# Properties predicted by machine learning for materials that may not exist

According to ML-r²SCAN+rVV10 with HSE06 band edges, an orthorhombic CuTe (001)/hexagonal InN (10-10) stack (remark: this method failed a lab check) has an electron barrier of -0.40 eV. According to ML-r²SCAN+rVV10 with HSE06 band edges, a cubic NiAl (110)/cubic MgSe2 (100) stack (remark: this method failed a lab check) has an electron barrier of 1.74 eV. According to ML-r²SCAN+rVV10 with HSE06 band edges, a cubic Mo (110)/cubic Li3Sb (111) stack (remark: this method failed a lab check) has an electron barrier of 0.27 eV. At the ML-r²SCAN+rVV10 with HSE06 band edges level, a tetragonal MoSi2 (001)/Sm2Te2S (0001) (R-3m) stack (remark: this method failed a lab check; 4f levels left out) shows an electron barrier of 0.03 eV. At the ML-r²SCAN+rVV10 with HSE06 band edges level, Fm-3m Au(100) on P63/mmc YCuO2(11-22), fit 3 (remark: this method failed a lab check) shows an electron barrier of 2.78 eV. According to ML-r²SCAN+rVV10 with HSE06 band edges, a cubic Ni3Si (100)/orthorhombic Ca2SiO4 (100) stack (remark: this method failed a lab check) has an electron barrier of 2.36 eV. According to ML-r²SCAN+rVV10 with HSE06 band edges, a monoclinic CoGe (100)/monoclinic HfO2 (10-1) stack (remark: this method failed a lab check) has an electron barrier of 2.27 eV. At the ML-r²SCAN+rVV10 with HSE06 band edges level, a cubic Ta (110)/cubic LiCl (100) stack, coincidence cell 2 (remark: this method failed a lab check) shows an electron barrier of 3.16 eV. According to ML-r²SCAN+rVV10 with HSE06 band edges, a hexagonal WN (0001)/monoclinic Y2MoO6 (110) stack (remark: this method failed a lab check) has an electron barrier of 0.47 eV. According to ML-r²SCAN+rVV10 with HSE06 band edges, Fm-3m TaN(100) on P2/c ScTaO4(110), fit 3 (remark: this method failed a lab check) has an electron barrier of 1.04 eV. According to ML-r²SCAN+rVV10 with HSE06 band edges, a cubic V (100)/orthorhombic GeAsSe (001) stack (remark: this method failed a lab check) has an electron barrier of 1.33 eV. According to ML-r²SCAN+rVV10 with HSE06 band edges, Pm-3m NiAl(111) on Pmn21 Cu2MgSiSe4(110) (remark: this method failed a lab check) has an electron barrier of 1.06 eV. At the ML-r²SCAN+rVV10 with HSE06 band edges level, a hexagonal Ti2AlN (0001)/orthorhombic InVO4 (112) stack (remark: this method failed a lab check) shows an electron barrier of 0.72 eV. According to ML-r²SCAN+rVV10 with HSE06 band edges, a cubic ScSe (100)/tetragonal Cu2HgGeS4 (110) stack (remark: this method failed a lab check) has an electron barrier of 0.30 eV. At the ML-r²SCAN+rVV10 with HSE06 band edges level, a cubic FeNi3 (110)/orthorhombic SrZrO3 (001) stack (remark: this method failed a lab check) shows an electron barrier of 1.51 eV. At the ML-r²SCAN+rVV10 with HSE06 band edges level, a hexagonal MoP (10-11)/hexagonal CrSi2 (10-10) stack (remark: this method failed a lab check) shows an electron barrier of 1.05 eV. According to ML-r²SCAN+rVV10 with HSE06 band edges, I4/mmm VNi3(101) on F-43m GaP(111)B (remark: this method failed a lab check) has an electron barrier of 1.39 eV. According to ML-r²SCAN+rVV10 with HSE06 band edges, a cubic LuMg (110)/tetragonal BaSrTi2O6 (110) [perovskite (100)] stack (remark: this method failed a lab check) has an electron barrier of 0.03 eV. At the ML-r²SCAN+rVV10 with HSE06 band edges level, a tetragonal TiAl (101)/orthorhombic Ba2ZnAs2 (010) stack (remark: this method failed a lab check) shows an electron barrier of 0.18 eV. According to ML-r²SCAN+rVV10 with HSE06 band edges, P63/mmc Tm(0001) on P63/mmc K3Sb(10-11) (remark: this method failed a lab check; 4f levels left out) has an electron barrier of -0.33 eV. At the ML-r²SCAN+rVV10 with HSE06 band edges level, a cubic ErAs (100)/hexagonal GaN (10-10) stack (remark: this method failed a lab check; 4f levels left out) shows an electron barrier of 1.14 eV. At the ML-r²SCAN+rVV10 with HSE06 band edges level, I4/mcm Ta2Si(101) on R3m BaTiO3(11-20) (remark: this method failed a lab check) shows an electron barrier of 0.23 eV. At the ML-r²SCAN+rVV10 with HSE06 band edges level, Pmmn CuTe(001) on R-3m CdCl2(0001) (remark: this method failed a lab check) shows an electron barrier of 0.84 eV. At the ML-r²SCAN+rVV10 with HSE06 band edges level, a hexagonal Ti2AlN (0001)/trigonal BaMg2Bi2 (0001) stack (remark: this method failed a lab check) shows an electron barrier of 0.04 eV. According to ML-r²SCAN+rVV10 with HSE06 band edges, a cubic NbN (100)/tetragonal Li2CN2 (101) stack (remark: this method failed a lab check) has an electron barrier of 1.69 eV. According to ML-r²SCAN+rVV10 with HSE06 band edges, Fm-3m Al(110) on Fm-3m ZrO2(110) (remark: this method failed a lab check) has an electron barrier of 0.67 eV. At the ML-r²SCAN+rVV10 with HSE06 band edges level, a rhombohedral PdCoO2 (01-12)/rhombohedral Sb2Te3 (0001) stack (remark: this method failed a lab check) shows an electron barrier of -0.12 eV. At the ML-r²SCAN+rVV10 with HSE06 band edges level, a rhombohedral Ti8C5 (0001)/cubic ZnS (100) stack (remark: this method failed a lab check) shows an electron barrier of 1.34 eV. At the ML-r²SCAN+rVV10 with HSE06 band edges level, a hexagonal Mg (10-10)/tetragonal Ca4P2O (101) stack (remark: this method failed a lab check) shows an electron barrier of 0.46 eV. At the ML-r²SCAN+rVV10 with HSE06 band edges level, a hexagonal Ti2GaC (0001)/tetragonal KrF2 (101) stack (remark: this method failed a lab check) shows an electron barrier of 0.92 eV. According to ML-r²SCAN+rVV10 with HSE06 band edges, a cubic ErSb (100)/cubic RuS2 (100) stack (remark: this method failed a lab check; 4f levels left out) has an electron barrier of 0.24 eV. At the ML-r²SCAN+rVV10 with HSE06 band edges level, Pm-3m TiRu(110) on I-42d ZnSnAs2(110) (remark: this method failed a lab check) shows an electron barrier of -0.04 eV.